Formula & Functional & Remark & Energy of formation ΔE$_f$ [eV atom⁻¹] \\
\hline
a-Ca$_{74}$Ti$_{17}$Fe$_9$ (at.%) & ML-DFT-r2SCAN & a learned potential made the glass & 0.17 \\
a-Zr$_{63}$Nb$_{15}$P$_{22}$ (at.%) & ML-DFT-r2SCAN & a learned potential made the glass & -0.58 \\
melt-quenched amorphous Ti$_{46}$C$_{47}$O$_7$ (at.%, 2.287 g/cc) & ML-r2SCAN+rVV10 & a learned potential made the glass & -0.73 \\
melt-quenched amorphous Ta$_{0.91}$Sr$_{0.09}$O$_{1.78}$N$_{0.39}$ & ML-r2SCAN+rVV10 & a learned potential made the glass & -2.76 \\
amorphous Zn54Sn46 oxide & ML-r2SCAN+rVV10 & a learned potential made the glass & -1.67 \\
melt-quenched amorphous (BaO)$_{0.81}$(Ta$_2$O$_5$)$_{0.19}$ & ML-r2SCAN+rVV10 & a learned potential made the glass & -3.19 \\
melt-quenched amorphous Al$_2$O$_3$–SiO$_2$–Sc$_2$O$_3$ (69 mol% Al$_2$O$_3$, 23 mol% SiO$_2$, 8 mol% Sc$_2$O$_3$) & ML-r2SCAN+rVV10 & a learned potential made the glass & -3.24 \\
melt-quenched amorphous (SnO$_2$)$_{0.52}$(WO$_3$)$_{0.28}$(MgO)$_{0.2}$ & ML-r2SCAN+rVV10 & a learned potential made the glass & -2.09 \\
melt-quenched amorphous (ZnO)$_{0.596}$(SiO$_2$)$_{0.34}$(In$_2$O$_3$)$_{0.064}$ & ML-r2SCAN+rVV10 & a learned potential made the glass & -2.15 \\
amorphous B62Ga24Cu14 oxide & ML-r2SCAN+rVV10 & a learned potential made the glass & -2.24 \\
melt-quenched amorphous S$_{90}$Nb$_{10}$ & ML-r2SCAN+rVV10 & a learned potential made the glass & -0.12 \\
melt-quenched amorphous SiO$_2$–TiO$_2$ (72 mol% SiO$_2$, 28 mol% TiO$_2$) & ML-r2SCAN+rVV10 & a learned potential made the glass & -3.04 \\
amorphous Si60Al35B5 oxynitride with 30% N & ML-r2SCAN+rVV10 & a learned potential made the glass & -2.37 \\
a-Hf₀.₄₃Ta₀.₃₆Al₀.₂₁O₂.₀₇ & ML-r2SCAN+rVV10 & a learned potential made the glass & -3.36 \\
melt-quenched amorphous (ZrO$_2$)$_{0.529}$(Al$_2$O$_3$)$_{0.25}$(Ta$_2$O$_5$)$_{0.221}$ & ML-r2SCAN+rVV10 & a learned potential made the glass & -3.31 \\
melt-quenched amorphous As$_{29}$Te$_{51}$Se$_{20}$ (at.%) & ML-r2SCAN+rVV10 & a learned potential made the glass & 0.08 \\